Estimated by a model fitted to DFT

Crystal	Symmetry	Case	Functional	Remark	Result
monoclinic ZrO2	-	W replacing a Zr atom beside a C_O substitution	surrogate HSE06	-	binding energy (positive if they attract) (C_O(+4) + W_Zr(+2) → C_O–W_Zr(+6)) -0.52 eV
α-quartz SiO2	-	1NN complex of one Ga atom in place of a host O atom with S substituting for O	ML-predicted HSE06	-	energy released by the reaction Ga_O(+2) + S_O(0) → Ga_O–S_O(+2) 1.52 eV
In0.5Ga0.5As, with In and Ga in alternate (001) planes (the real alloy is mostly random)	-	Ti in place of one Ga atom beside Sc substituting for In	ML-estimated HSE06	-	neutral complex dissociation energy -0.01 eV
α-Al2O3	-	nearest-neighbor pair of a Co atom at an interstitial site and Nb replacing an Al atom	estimated HSE06	-	binding energy (positive if they attract) (Nb_Al(-1) + Co_i(-1) → Nb_Al–Co_i(-2)) 1.43 eV
zinc-blende CdTe	-	interstitial Zr [+4]	ML-predicted r2SCAN	-	migration barrier 1.49 eV
monoclinic HfO2	-	Cu on Hf's site next to Ti on Hf's site	ML-estimated HSE06	-	binding energy (positive if they attract) (Cu_Hf(0) + Ti_Hf(0) → Cu_Hf–Ti_Hf(0)) 0.31 eV
wurtzite GaN	-	Fe on the Ga sublattice in the first coordination shell of Mo at a site normally held by Ga	ML-estimated HSE06	-	complex binding energy for total charge +2 0.19 eV
rutile TiO2	-	Ti-site Ta with an adjacent Ti vacancy carrying total charge -3	estimated r2SCAN	-	energy barrier for diffusion (excluding formation) 2.41 eV
BN	F-43m	complex of interstitial Fe and interstitial O	ML-predicted HSE06	-	energy released by the reaction Fe_i(0) + O_i(0) → Fe_i–O_i(0) 1.97 eV
hexagonal La2O3	-	nearest-neighbor pair of N on the O site and Mg at a La site	ML-predicted HSE06	shallow levels aren't counted	thermodynamic +3/+1 level above the valence band 2.05 eV
tetragonal SrTiO3	-	first-neighbour pair formed by the O monovacancy and Re occupying one Sr site	ML-predicted HSE06	-	binding energy (positive if they attract) (Re_Sr(+2) + v_O(+2) → Re_Sr–v_O(+4)) 0.01 eV
3C-SiC	-	mobile interstitial In, q = +1	estimated r2SCAN	-	long-range migration barrier 2.04 eV
LiTaO3	-	diffusing Ga interstitials carrying total charge +3, rhombohedral	ML-HSE06	-	energy barrier for diffusion (excluding formation) 1.93 eV
HfZrO4	Pc	first-neighbour pair formed by the P_O substitutional defect and the Al_Zr substitutional defect, an ordered alloy	ML-HSE06	shallow levels aren't counted	+6/+4 thermodynamic level (from VBM) 1.46 eV
AlAs	-	interstitial B carrying total charge 0, zinc-blende	ML-predicted r2SCAN	-	migration barrier 0.77 eV
wurtzite AlN	P63mc	Cd on Al's site next to Sn on Al's site	ML-estimated HSE06	-	pair binding energy for a Fermi level at mid-gap 0.55 eV
InGaZnO4	P2/m	nearest-neighbor pair of substitutional Na on the In sublattice and a F atom occupying an O site, an ordered alloy	ML-estimated HSE06	-	pair binding energy (F_O(+1) + Na_In(-2) → F_O–Na_In(-1)) 1.19 eV
fcc Ni	-	Pt_Ni + V_Ni complex	surrogate r2SCAN	-	migration energy 1.45 eV
alpha-quartz GeO2	P3121	Ag_Ge-N_O complex	ML-estimated HSE06	shallow levels aren't counted	thermodynamic 0/-1 level above the valence band 2.46 eV
diamond	-	Cu on C's site next to Sb on C's site	estimated HSE06	-	binding energy (Fermi level at mid-gap) 3.93 eV
bixbyite In2O3	Ia-3	Al on In's site next to interstitial Li	surrogate HSE06	-	charge-conserving binding energy for Al_In(0) + Li_i(+1) → Al_In–Li_i(+1) 0.2 eV
ZrSiO4	I41/amd	beryllium migration by the interstitial mechanism, zircon-type, charge +2	ML-r2SCAN	-	diffusion barrier 0.54 eV
ZnTe	F-43m	N in interstitial configuration in the +1 charge state, zinc-blende	ML-HSE06	-	migration energy 0.93 eV
diamond-cubic Ge	Fd-3m	1NN complex of a single Fe interstitial with Ca substituting for Ge	ML-HSE06	-	binding energy evaluated at the conduction band's bottom 0.63 eV
CoSi2	Fm-3m	vacancy-mediated W_Si (V_Si partner), fluorite-type	ML-r2SCAN	-	activation energy for migration 2.23 eV
hafnon (HfSiO4)	-	1NN complex of the Mn interstitial with Fe at a site normally held by Si	estimated HSE06	shallow levels aren't counted	location of ε(+1/0) above the valence band edge 3.3 eV
α-SnO	-	nearest-neighbor pair of an extra, interstitial iron atom and zinc replacing a tin atom	ML-predicted HSE06	-	reaction energy gain for Zn_Sn(-1) + Fe_i(+2) → Zn_Sn–Fe_i(+1) 1.26 eV
zinc-blende ZnSe	F-43m	Si on the Zn sublattice and the C_Zn substitutional defect side by side	surrogate HSE06	-	pair binding energy at total charge +4 -0.97 eV
diamond cubic Si	Fd-3m	Ag at a site normally held by Si in the first coordination shell of Ag on the Si sublattice	ML-predicted HSE06	shallow levels aren't counted	-1/-2 charge-state transition energy above the VBM 1.05 eV
fluorite CaF2	-	Mo on Ca's site next to a vacancy of F	ML-estimated HSE06	shallow levels aren't counted	transition level below conduction band (+2/+1) 3.97 eV
GaAs	-	vanadium in an interstitial position next to a Ga-on-As antisite	estimated DFT-HSE06	-	pairing energy (neutral pair from neutral constituents, energy cost of separating the pair) 2.27 eV
orthorhombic Si2N2O	-	V_N-Cu_i complex	ML-HSE06	-	defect-pair binding energy for v_N(0) + Cu_i(+1) → v_N–Cu_i(+1) 1.57 eV